- CsNaThF6 [P-3, No. 147]: ML-r²SCAN ε_inf 2.21
- HfTaNbWSeS4 [Cm, No. 8]: ML-r2SCAN+rVV10 unscreened plasma frequency 1.07 eV
- Sr5As3O12F apatite, v_F defect: ML-r2SCAN with HSE06 band edges (remark: further charges may be stable) ε(+/0) − E_v 4.57 eV
- glassy cobalt-zirconium-chromium (79 at.% Co, 18 at.% Zr and 3 at.% Cr): ML-r²SCAN (remark: a learned potential made the glass) dens. 8.29 g/cm³
- Ca7Mg(O2)8 [P1, No. 1]: ML-r²SCAN (remark: without LO-TO splitting) highest-frequency Γ mode without LO–TO splitting 959 cm-1
- Lu8Hf3Se18 [C2/m, No. 12], neutral v_Se defect, in the selenium-rich limit: ML-r²SCAN formation energy 4.18 eV
- HfO2 with a Ru3Lu metal gate, interfacial oxygen 4.5 nm⁻²: ML-r²SCAN (remark: a learned potential made the glass; this method failed a lab check) effective metal work function 4.22 eV
- MgGaBO4 [Cmcm, No. 63]: ML-HSE ε_inf 3.11